Estimated by a model fitted to DFT

Q: What does surrogate HSE06 give for a pair made of a magnesium dopant on a hafnium site and an interstitial chromium atom (Mg_Hf–Cr_i) in ferroelectric orthorhombic hafnium oxide?
A: The E_bind for (Mg_Hf-Cr_i) (q = -2) from Mg_Hf (q = -2) + Cr_i (q = 0) (positive means attraction) is 0.48 eV.